Surrogate-model predictions for known or invented materials (not calculations):

YB₆ (110) [Pm-3m] grown on TaNi₂ (001) [I4/mmm] was studied in ML-r²SCAN+rVV10 (remark: this method failed a lab check), where its work of separation equals 3.94 J/m².
the ZrO₂/Ta₃Ga interface was studied in ML-r²SCAN (remark: a learned potential made the glass; this method failed a lab check), where its effective work function equals 3.99 eV.